Surrogate-model predictions

| Compound | Symmetry | System | Functional | Result |
|---|---|---|---|---|
| zinc-blende ZnS | - | diffusion of the I_S-V_S complex, +3 charge state | ML-estimated r²SCAN | migration barrier 1.95 eV |
| cubic BAs | F-43m | vacancy-assisted diffusion of substitutional Cu on B sites, zinc-blende, singly negative | surrogate r²SCAN | migration barrier 3.46 eV |
| wurtzite AlN | - | bromine-lanthanum pair (BrN–LaAl) | ML-HSE | binding energy (positive if they attract) (between neutral defects) 0.51 eV |
| sapphire (Al2O3) | - | germanium-lithium pair (GeAl–LiAl) | ML-predicted HSE | binding energy (positive if they attract) (Fermi level at the conduction band's bottom) -1.28 eV |